Machine-learning estimates for known or invented materials (not simulated directly).

With ML-r2SCAN with HSE06's shift, we obtain for amorphous La65Al27Mo8 oxynitride with 29% N (remark: a learned potential made the glass; this method failed a lab check) a predicted optical band gap (Tauc) of 3.36 eV.